formula  space group  case  method  WF [eV]
La5Th3Co20Ni2B20  P-3m1  (10-10) surface  ML-r²SCAN  3.51
SrZn$_2$Bi$_2$  P2$_1$/m  (100) facet  ML-r²SCAN+rVV10  3.67
Hf$_3$MoZn$_2$  P$\bar{3}$m1  (10$\bar{1}$0) facet  ML-r²SCAN  3.73
LaGa$_2$  P$\bar{3}$m1  (10$\bar{1}$1) facet  ML-r²SCAN  3.55